Estimated by a model fitted to DFT

When Ru migration by the interstitial mechanism in ZrO2 [P21/c] (monoclinic, charge 0) is calculated with ML-DFT-r2SCAN, the migration barrier is 2.53 eV. We ran surrogate DFT-r2SCAN on interstitial In diffusion in HfO2 [P2_1/c, monoclinic] (monoclinic, singly positive) and found that its migration barrier is 2.25 eV.